Surrogate-model predictions for known or invented materials.

Calculations on the (1 3 0) surface of RhIrPt intermetallic (Cmcm, No. 63) with ML-RPBE yield an adsorption energy of O by RPBE of 0.65 eV. Calculations on AuAl2/Ga2AsSb(110) with ML-r²SCAN yield an interface energy of 0.74 J/m². Calculations on the Ga impurity in W at T = 700 K with ML-r²SCAN yield a free energy of segregation to grain boundaries of -0.99 eV. With ML-r²SCAN, we obtain for Cu2MnPSe4 (I-42m, No. 121) (remark: without LO-TO splitting) a top optical phonon of 369 cm⁻¹. With ML-r2SCAN with hybrid band edges, we obtain for the a-Y0.7Ti0.3ON0.43/GaN heterojunction (remark: a learned potential made the glass; this method failed a lab check) an electron barrier of 0.95 eV. Calculations on I41md NbP(001) with a Fm-3m Be2C(111) overlayer with ML-r2SCAN+rVV10 (remark: this method failed a lab check) yield a work of separation of 2.62 J/m². Calculations on C15H16N2OSe (P21, No. 4) with ML-r2SCAN+rVV10 yield a mean electron mass of 5.4 electron masses. With ML-r2SCAN+rVV10, we obtain for the AsI2 bilayer (remark: this method failed a lab check) a work of separation of 0.216 J/m². Calculations on Fe–Hf–B metallic glass (71 at.% Fe, 11 at.% Hf and 18 at.% B) with ML-r²SCAN (remark: a learned potential made the glass) yield a density of 8.72 g/cm³. Calculations on IrO2 on α-Ga2O3(0001) with ML-r2SCAN with HSE06 band edges (remark: this method failed a lab check) yield an electron barrier of 2.51 eV. Calculations on YIn/Ga2AsSb(001) with ML-r2SCAN with HSE06 band edges (remark: this method failed a lab check) yield an electron barrier of -0.17 eV. With an ML model of a dielectric-dependent hybrid+SOC, we obtain for the LaScO3/Ba0.5Pb0.5Sn0.5Ti0.5O3 heterojunction grown on LaSc0.5Lu0.5O3(001) (remark: this method failed a lab check) a hole barrier from the first layer into the second of -0.31 eV.